Estimated by a model fitted to DFT

Formula	Symmetry	Case	Theory	Remark	Result
C	Fd-3m	In on C's site next to a vacancy of C	estimated HSE06	shallow levels aren't counted	(-1/-2) level's depth below the conduction band minimum 1.73 eV
3C-SiC	F-43m	Be on Si's site next to interstitial Li	surrogate HSE06	-	pairing energy for Be(Si)^{-2} + Li(i)^{+1} ⇌ (Be(Si)–Li(i))^{-1} (energy cost of separating the pair) 1.85 eV